Estimates, from a fitted model

Columns: ML-estimated band gap energy [electron volts]; ML-estimated incompressibility [gigapascals]; ML-estimated hardness [GPa]
CsEr0.4Lu6.6Se11 (Cmce) = 1.6 45.7 2.96
Li2SnCd0.5Co0.5Se4 = 1.5 38.0 2.00
Li2GeSe3 = 2.2 31.4 1.97
YBSeS2 = 2.6 39.3 3.21
La3S(ClO2)3 = 5.9 79 2.61
InCoW = 0.40 175 6.2
Sr3P3BrO8 = 6.1 62 3.86
BaAg2ZrS4 = 1.9 40.7 1.92
Pb1.1Se1.9O4 (Pbam) = 3.8 34.7 1.69
CuGa0.32In0.68Se2 = 1.2 59 2.47
V4SN6 = 0.9 157 10.4
Hg2GeSe3.6S0.4 (Pnma) = 1.3 39.7 1.27
Lu0.19Pr0.81VO4 = 3.3 115 5.8
Bi4BrCl3O3.88P0.12 (P4/nmm) = 3.0 50 1.32
CdFe0.18Hg2.82S4 = 1.4 57 0.92
La3W4O16F = 4.1 95 4.97
CsSnCl0.38Br2.62 (Pm-3m) = 1.9 18.9 0.53
Cs3Bi1.68Sb0.32Br9 = 2.5 12.8 0.57
GdZn2Ga5O11 = 4.4 169 10.1
Cd0.85Mg0.15Se = 2.1 52 1.07
Cs3As0.1Sb0.9 = 1.3 12.5 0.58
Cr2SiS4 = 1.7 47.2 3.98
Hg4MgS5 = 1.3 57 1.02
Li2ZnSi2S6 = 4.1 37.2 3.39
Y1.8In0.2SO2 = 4.2 121 6.4
RbNb3(BiO3)4 = 3.0 78 4.94
Cs2Mg2BeS4O16 = 7.9 38.0 3.59
yttrium sesquiselenide = 2.2 55 2.75
NbFeBiO5 = 1.7 92 5.1
KSbS6 = 2.2 15.7 0.97
Ga2Ge13Te3PbSe15 = 1.0 32.9 1.60
germanium(II) oxide = 2.0 39.6 3.52